Surrogate-model predictions

| compound | theory | remark | interfacial work of separation [J/m^2] |
|---|---|---|---|
| Pm-3m FeNi3(100)/P4_2/mnm RuO2(100) interface | ML-r2SCAN+rVV10 | - | 3.31 |
| Pm-3m ZrIr3(111)/P-3m1 Ho2O2Se(0001) interface | ML-r2SCAN+rVV10 | this method failed a lab check: work of separation | 1.8 |
| P-6m2 MoP(0001)/P6_3/mmc Li3P(0001) interface | ML-r2SCAN+rVV10 | this method failed a lab check: work of separation | 1.87 |
| Fm-3m K2PdCl6(111)/Fm-3m Rb2PtCl6(111) interface | ML-r2SCAN+rVV10 | - | 0.33 |
| P21/c NdS2(100) on P4mm PbTiO3(100) | ML-r2SCAN+rVV10 | - | 1.4 |
| Pm-3m CoAl(110)/P4_2/nmc ZrO2(001) interface | ML-r2SCAN+rVV10 | this method failed a lab check: work of separation | 1.35 |
| C2/m TiO(20-1)/Pm-3m ZrIr3(100) interface | ML-r2SCAN+rVV10 | - | 4.21 |
| I4/mcm W5Si3(110)/Pm-3m Po(100) interface | ML-r2SCAN+rVV10 | - | 2.02 |
| Pnma Ni3B(001)/P6_3/mmc Zr(10-10) interface | ML-r2SCAN+rVV10 | - | 5.7 |
| P-31m SrSb2O6(11-20)/P2_12_12_1 BaSiO3(001) interface | ML-r2SCAN+rVV10 | - | 1.39 |
| P4/mmm NbIr(100)/Cmce FeSi2(010) interface | ML-r2SCAN+rVV10 | this method failed a lab check: work of separation | 3.74 |
| R-3m KPrS2(10-14)/R-3m KSmS2(10-14) interface | ML-r2SCAN+rVV10 | - | 1.01 |
| Ba(110) on top of OsB2(210) | ML-r2SCAN+rVV10 | this method has passed no lab check, and failed one on pairs that react | 2.12 |
| Pnnm NiSb2(010)/Pna2_1 ZnGeN2(100) interface | ML-r2SCAN+rVV10 | this method failed a lab check: work of separation | 1.45 |
| P6_3/mcm Ti5Si3(0001)/P-3m1 MgBr2(0001) interface | ML-r2SCAN+rVV10 | this method failed a lab check: work of separation | 0.54 |
| Cmc21 Zn2PN3(100) on R-3m NaInSe2(10-14) | ML-r2SCAN+rVV10 | - | 0.62 |
| Pnma Sb2Se3(100)/P-3m1 SrMg2Sb2(0001) interface | ML-r2SCAN+rVV10 | - | 0.37 |
| Fm-3m Ar(110)/F-43m BP(110) interface | ML-r2SCAN+rVV10 | - | 0.14 |
| I4mm BaSrTi2O6(110) [perovskite (100)]/Pm-3m BaSnO3(100) interface | ML-r2SCAN+rVV10 | - | 2.88 |
| P63/mmc MoS2(0001) on Fd-3m Ge(111) | ML-r2SCAN+rVV10 | - | 0.47 |
| Fm-3m Al(110)/P6_3/mmc Nb2GaC(0001) interface | ML-r2SCAN+rVV10 | - | 3.85 |
| Fm-3m ZrN(100)/Pm-3m RbCaF3(110) interface | ML-r2SCAN+rVV10 | this method failed a lab check: work of separation | 0.89 |
| C2/m Nb2Se(100)/Pm-3m Ca3PN(100) interface | ML-r2SCAN+rVV10 | this method failed a lab check: work of separation | 1.6 |
| Pm-3m SrHg(110)/P6_3/mmc Zn(0001) interface | ML-r2SCAN+rVV10 | - | 1.41 |